Estimates, from a fitted model

For each compound: ML-estimated C11 [GPa]; ML-estimated enthalpy of formation ΔH_f [eV/atom]
CrCoPt is 297 -0.14
BaCsF<sub>3</sub> is 66 -3.64
Br<sub>6</sub>Cs<sub>2</sub>Se is 19.3 -1.08
Bi3.82Mo3Te3.18 is 70 -0.15
Ir<sub>5</sub>Y is 352 -0.27
CeRu4Ge12 is 218 -0.35
Cu<sub>2.2119</sub>Mn<sub>0.7373</sub>Al<sub>0.9088</sub>Be<sub>0.142</sub> is 156 -0.14
AuFS is 40.6 -0.60
Na<sub>0.7029</sub>Ag<sub>0.0071</sub>CoO<sub>2</sub> is 196 -1.47
Te0.4S0.6 is 22.3 -0.01
Ca<sub>4</sub>I<sub>6</sub>O is 39.4 -2.10
Co<sub>0.25</sub>Rh<sub>0.75</sub> is 354 0.01
Hg<sub>3</sub>S<sub>6</sub>Tm<sub>2</sub> is 90 -1.16
Sb<sub>2</sub>Zn is 69 -0.12
Ce<sub>3</sub>Co<sub>20</sub>Ge<sub>6</sub> is 219 -0.29
Fe<sub>0.77</sub>Ni<sub>0.23</sub> is 165 -0.01
Nb<sub>0.2</sub>Ta<sub>0.8</sub> is 266 -0.03
Ca2Zr5Pb3 is 110 -0.40
Co0.63Fe0.37 is 228 -0.09
GaPd<sub>3</sub> is 218 -0.51
Fe2.9492Al0.727Ga0.1818S0.142 is 190 -0.19
O<sub>2</sub>Sm is 247 -3.27
K<sub>0.75</sub>Cs<sub>0.25</sub>F is 61 -2.93
In<sub>3</sub>Pt<sub>2</sub> is 178 -0.56
KCl0.8Br0.2 is 39.1 -2.22
Si3In4 is 92 0.06
H<sub>6</sub>Mo is 39.7 0.20
cubic Pt<sub>0.49</sub>Ag<sub>0.51</sub> (Fm-3m) is 268 -0.02
Al<sub>12</sub>Lu is 130 -0.16
PbMg<sub>0.25</sub>V<sub>0.75</sub>O<sub>3</sub> is 114 -2.07
Zn3MgSb2O9 is 260 -1.95
CrRuSb is 225 -0.16